All values below are estimates from a machine-learned model of what the named method would give, not calculations or measurements. Some random noise has been added.

At the surrogate r2SCAN level, the interfacial dopant segregation energy for substitutional Ga at an interface site in the Sn (white tin)/Si(110) stack (remark: an idealized interface) is -0.95 eV.
As for an interface between Sn (white tin) and SiGe(001) containing an extra O atom between lattice sites (remark: an idealized interface), the segregation energy with surrogate r2SCAN comes out at -0.88 eV.
Based on surrogate r2SCAN, the interfacial segregation energy (energy at the preferred interface site, taking the semiconductor interior as zero) for S on the Si sublattice at the YGe/Si(110) interface (remark: an idealized interface) is estimated at -3.4 eV.
For the Zn_Si substitutional defect where PdSi meets SiGe(110) (remark: an idealized interface), surrogate r2SCAN gives the segregation energy (minimum dopant energy over interface sites minus its energy within the semiconductor) as -1.30 eV.
Density functional theory with surrogate r2SCAN puts the dopant segregation energy for the Mo interstitial at the interface of Si(111) with an overlayer of VGe2 (CrSi2 type) (remark: an idealized interface) at -2.4 eV.
For interstitial Pt at the plane of contact between amorphous Zr0.8Sc0.2O1.9 and Ge(001) (remark: an idealized interface; a learned potential made the glass), the bulk-to-interface transfer energy (dopant energy at the best interface site minus that in the semiconductor) at the surrogate r2SCAN level of theory is -0.18 eV.
Note that the surrogate r2SCAN segregation energy (best interface site versus semiconductor bulk, negative values favour pile-up) for an extra Co atom between lattice sites at the plane of contact between amorphous TiZrO4 and Ge(001) (remark: an idealized interface; a learned potential made the glass) is -1.0 eV.
Our surrogate r2SCAN estimate of the segregation energy per dopant atom for CaGe2 on Si(111) with a single Sb atom replacing Si at the interface (remark: an idealized interface) is -1.0 eV.
What does surrogate r2SCAN give for the solute segregation energy (energy with the dopant at its preferred interface site less that with it in the semiconductor) of the Zn_Si substitutional defect located at the Si(001)/Rh boundary (remark: an idealized interface)? about -1.4 eV.
The segregation energy (energy change on moving the dopant from inside the semiconductor to its most stable interface site) that surrogate r2SCAN assigns to an interstitial Hf atom at the interface of Si(001) with an overlayer of WSi2 (remark: an idealized interface) is -2.9 eV.
The entry for an interstitial Mn atom in the interfacial region of Mo3Si (A15)/Si(110) (remark: an idealized interface) records the surrogate r2SCAN interfacial dopant segregation energy as about -3.0 eV.
